Output of a DFT surrogate for known or invented materials (not first-principles results).

Calculations on the GaAs–InxAl1−xAs (x = 0.125) heterointerface, strained to InP (001) with ML-HSE06+SOC (remark: this method failed a lab check) yield a conduction-band offset (In0.125Al0.875As minus GaAs) of 0.47 eV. Calculations on the (001) surface of SrCuAu11 (space group C2/m) with ML-r2SCAN meta-GGA yield a specific surface energy of 0.93 J/m^2.